Estimates, from a fitted model

Columns: ML-estimated shear modulus [gigapascals]; ML-estimated heat of formation [eV per atom]; ML-estimated Young's modulus [GPa]
Ta2Cu3O8 | 49, -2.01, 128
TaC0.5643Co0.4257 | 120, -0.48, 316
TiSn3 [Pm-3m, No. 221] | 31, -0.25, 81
Ti2.97Zr0.03AlCN [P63/mmc, No. 194] | 130, -1.16, 319
Lu2Zr2O7 | 90, -3.80, 238
ZrC0.261Ge0.609 [Fm-3m, No. 225] | 90, -0.96, 230
Ca0.99Sr0.01CO3 | 34, -2.53, 84
TiB1.9503Be0.0197 | 260, -1.10, 574
TaVTi | 40, -0.03, 106